{"formula": "AuPtZn4 intermetallic", "sg": "C2/m", "xc": "ML-r²SCAN", "ħω_p (max) [eV]": 8.28}